Surrogate-model predictions

4H-silicon carbide, diffusion of interstitial S, -2 charge state | surrogate DFT-r2SCAN | migration barrier: 1.72 eV